Neural-network predictions for known or invented materials (not calculations).

| Formula | Symmetry | Case | Theory | Remark | Result |
|---|---|---|---|---|---|
| amorphous La40Al40Si13Ti7 oxide | - | - | ML-r2SCAN meta-GGA | a learned potential made the glass | ΔE_form -3.38 eV/atom |
| Mg3BiAs2P | C2/m | - | ML-HSE06+D3 | - | predicted band gap Eg 0.88 eV |
| Rh | I41/amd | dilute Zn solute | ML-r2SCAN meta-GGA | - | heat of solution ΔH_sol from the pure element -0.53 eV |
| BeGeAs2 | P-4m2 | - | an ML model of an optimally tuned hybrid with spin-orbit coupling | - | predicted band gap Eg 0.80 eV |
| Al3Cr7Te16(11-20) surface | R3m | - | ML-r2SCAN meta-GGA | - | surface formation energy 0.49 J m-2 |
| monolayer PtTe2 on VN(100) | - | - | ML-r2SCAN+rVV10 with HSE06 band edges | this method failed a lab check | n-type Schottky barrier height 0.51 eV |
| Nd2YS | Cmcm | - | ML-r2SCAN meta-GGA | - | bulk modulus B0 53 GPa |
| hexagonal LaGa2(10-12) contact on cubic HfO2(111) | - | - | ML-r2SCAN+rVV10 with HSE06 band edges | this method failed a lab check | n-type Schottky barrier height 0.99 eV |
| amorphous N58P42 oxynitride with 46% N | - | - | ML-r2SCAN+rVV10 | a learned potential made the glass | Young modulus 80 GPa |
| C12H18Mn3N4O18 | P-1 | - | ML-r2SCAN+U | - | me* 7.2 m0 |
| Ta2Ir2SnGe | Pm | - | ML-r2SCAN meta-GGA | - | bulk modulus B0 205 GPa |
| NaSbO3/AgSbO3 on K0.5Ag0.5Ta0.75Sb0.25O3(001) | - | - | an ML model of a dielectric-dependent hybrid + SOC | this method failed a lab check | ΔEv (NaSbO3 relative to AgSbO3) -1.21 eV |
| interface between Mo(110) and IrO2(110) | - | - | ML-r2SCAN+rVV10 | this method failed a lab check | work of separation W_sep 4.10 J m-2 |
| EuNaRuH6 | F-43m | - | ML-HSE06 hybrid DFT | - | predicted band gap Eg 1.91 eV |
| In0.25Al0.3125Ga0.4375N/AlN heterostructure on a (0001) GaN substrate | - | - | ML-HSE06 + SOC | this method failed a lab check | ΔEv (In0.25Al0.3125Ga0.4375N relative to AlN) 0.57 eV |
| RuLa2Ga | I4/mmm | - | ML-r2SCAN meta-GGA | - | bare plasma frequency ωpl 3.98 eV |